Estimates from a network trained on simulations for real and hypothetical materials (not simulated directly)

formula	symmetry	functional	daylight transmittance of a 10 nm film [%]
NbSn	Cmcm, no. 63	ML-r2SCAN	22